In place of calculations or measurements, all entries below give a machine-learned model's estimate of what the named method would yield. Some random noise has been added.

System: the Se-on-Si substitution at the SiGe(100) face beneath a layer of IrSi (MnP type) (remark: an idealized interface); functional: surrogate DFT (r2SCAN); segregation energy (dopant energy at the best interface site minus that inside the semiconductor): about -2.4 eV.
For the S interstitial placed at the Ni3Si (Cu3Au type)-on-SiGe(100) interface (remark: an idealized interface), the interface segregation energy expected from surrogate DFT (r2SCAN) is about -3.6 eV.
The segregation energy (dopant energy at the best interface site minus that inside the semiconductor) obtained with surrogate DFT (r2SCAN) for Sb substituting for Ge at the boundary between Ge(110) and a film of Ni2Ge (remark: an idealized interface) is -1.6 eV.
Note that the surrogate DFT (r2SCAN) energy of segregation (dopant at the optimal interface site minus dopant in the semiconductor) for LaS on Ge(100) with Zn at an interstitial site at the interface (remark: an idealized interface) is -1.53 eV.
The surrogate DFT (r2SCAN) result for the interfacial dopant segregation energy of Te on a host lattice site at the junction of K and Si(100) (remark: an idealized interface) is about -2.7 eV.
Surrogate DFT (r2SCAN) puts the interfacial segregation energy (energy at the preferred interface site, taking the semiconductor interior as zero) for interstitial Co at the Si(100) face beneath a layer of PtGe2 (CaCl2 type) (remark: an idealized interface) at -2.0 eV.
What does surrogate DFT (r2SCAN) give for the segregation energy per dopant atom of an interface between Nb3Au2 and Ge(111) containing the B_Ge substitutional defect (remark: an idealized interface)? about -0.9 eV.
The entry for an interface between Lu and Si(110) containing the O interstitial (remark: an idealized interface) records the surrogate DFT (r2SCAN) bulk-to-interface segregation energy as -1.5 eV.
The short answer is that the surrogate DFT (r2SCAN) energy of segregation (dopant at the optimal interface site minus dopant in the semiconductor) for one Sc atom in an interstitial position at the boundary between Si(100) and a film of LaC2 (remark: an idealized interface) is -0.9 eV.
In surrogate DFT (r2SCAN), the segregation energy per dopant atom associated with Zn occupying one Si site at the interface of PdSn3 (relaxed from COD 1536193) on Si(100) (remark: an idealized interface) is -1.7 eV.
In the surrogate DFT (r2SCAN) description of a single vanadium interstitial at the buried interface of CuAl-covered Si(111) (remark: an idealized interface), the interface segregation energy (referenced to the dopant inside the semiconductor, negative if the best interface site attracts it) is -2.3 eV.
Turning to In on the Ge sublattice at the interface of TiO2 on Ge(100) (remark: an idealized interface; a learned potential made the glass), the surrogate DFT (r2SCAN) interfacial dopant segregation energy amounts to -0.6 eV.
Density functional theory with surrogate DFT (r2SCAN) puts the segregation energy for a single Pd interstitial at the interface between TaB2 (AlB2 type) and SiGe(110) (remark: an idealized interface) at -1.5 eV.
For B at an interstitial site at the Si(111) face beneath a layer of RhGa (remark: an idealized interface), the interfacial segregation energy (energy at the preferred interface site, taking the semiconductor interior as zero) at the surrogate DFT (r2SCAN) level of theory is about -2.22 eV.
